Estimated by a model fitted to DFT

Calculations on an extra F atom between lattice sites and Br occupying one C site side by side in 4H-SiC with estimated HSE06 yield a binding energy in the neutral charge state of 3.81 eV. With estimated HSE06, we obtain for Mg interstitial in charge state 0 in HfO2 (polar orthorhombic) a rate-limiting migration barrier of 1.92 eV.